# Predictions of a model fitted to DFT for possibly hypothetical materials (not simulated directly)

* AcPtBN (space group P4/nmm, no. 129), (100)-oriented surface: ML-r²SCAN WF 2.83 eV
* BiSc4Te3 (space group P-3m1), (20-21) surface: ML-r2SCAN+rVV10 WF 3.43 eV
* Zr4RhN2 (space group I4/mmm), (001) surface: ML-r²SCAN WF 2.56 eV
* ErMoCoSi2 (space group I-4m2, no. 119), (100)-oriented surface: ML-PBEsol WF 4.23 eV
* CaPtBi (space group F-43m, no. 216), (311)-oriented surface: ML-r²SCAN WF 3.63 eV
* Y3Au4Si4 (space group Immm), (001) surface: ML-r²SCAN WF 3.98 eV
* Y4SiAsS2 (space group P2/m), (110) surface: ML-r²SCAN WF 2.93 eV
* Sc3SiB5 (space group R32, no. 155), (01-12)-oriented surface: ML-r2SCAN+rVV10 WF 3.70 eV